Surrogate-model predictions for materials that may not exist.

We ran ML-r²SCAN on a (02-21)-oriented ordered Ga1.5Al1.5O4 surface [R3m] and found that its oxygen adsorption energy calculated with the r²SCAN functional is 0.4 eV.
When a (21-31)-oriented Pd7NbP13 surface [R3] is calculated with an ML model of the study of adsorption in HSE06+D4 (starting from r2SCAN's structures), the energy change on sulfur adsorption using the HSE06 hybrid functional with Grimme's D4 dispersion is -0.9 eV.
We ran ML-RPBE on a (01-18)-oriented Th3TaC2N2 surface [R-3m] and found that its H adsorption energy (RPBE) is -0.5 eV.
We ran ML-RPBE on the (0001) surface of Ti3V2Si3 [P63/mcm] and found that its RPBE-calculated adsorption energy E_ads for CO is -2.5 eV.
When a (100)-oriented Sr2PdSb2 surface [C2/m] is calculated with ML-r²SCAN, the oxygen adsorption energy calculated with the r²SCAN functional is -0.7 eV.
We ran ML-r²SCAN on a (331)-oriented SmHf7C7N surface [Fm-3m] and found that its fluorine adsorption energy calculated with the r²SCAN functional is -1.7 eV.
We ran an ML model of the study of adsorption in HSE06+D4 (starting from r2SCAN+rVV10's structures) on a (0001)-oriented Ti2V4S9 surface [P-3c1] and found that its energy change on hydrogen adsorption using the HSE06 hybrid functional with Grimme's D4 dispersion is -0.2 eV.
When the (211) surface of HfTi2S3 [Amm2] is calculated with ML-RPBE, the H adsorption energy (RPBE) is -1.0 eV.
We ran ML-RPBE on a (103)-oriented YCuSbO surface [P4/nmm] and found that its H adsorption energy (RPBE) is -0.1 eV.
We ran ML-r²SCAN on a (103)-oriented ordered Lu3GaTe0.25Se1.75 surface [I4/mmm] and found that its oxygen adsorption energy calculated with the r²SCAN functional is -2.1 eV.
When the (001) surface of Fe3Pd4Ga [Pmmm] is calculated with ML-BEEF-vdW, on RPBE's structures, the H adsorption energy (BEEF-vdW) is -0.2 eV.
We ran an ML model of the study of adsorption in HSE06 (starting from r2SCAN's structures) on a (100)-oriented W5ReSi12 surface [P2/m] and found that its hybrid-DFT (HSE06) adsorption energy for *S is -1.6 eV.
We ran ML-r²SCAN on a (111)-oriented ZrAgF4 surface [F-43m] and found that its sulfur adsorption energy calculated with the r²SCAN functional is -1.1 eV.
We ran ML-r²SCAN on a (0001)-oriented Ni12Si2Al13Ge2 surface [P-3m1] and found that its chlorine adsorption energy calculated with the r²SCAN functional is -0.1 eV.
We ran ML-r²SCAN on the (10-10) surface of LaNi5 (lanthanum pentanickel) [P6/mmm] and found that its NH3 adsorption energy (r2SCAN) is -0.9 eV.
We ran an ML model of the study of adsorption in HSE06+D4 (starting from r2SCAN's structures) on a (0001)-oriented ScMo2N4 surface [P6_3/mmc] and found that its energy change on hydrogen adsorption using the HSE06 hybrid functional with Grimme's D4 dispersion is -1.7 eV.